Machine-learning estimates, not calculations

Pm-3m HfIr3(110) on Pnma Sb2S3(101)
functional: surrogate r²SCAN+rVV10
remark: this method failed a lab check: work of separation
work of separation: 2.76 J/m²

cubic SrZrO3 (110)/CdSnAs2 (100)
functional: surrogate r²SCAN+rVV10
work of separation: 0.63 J/m²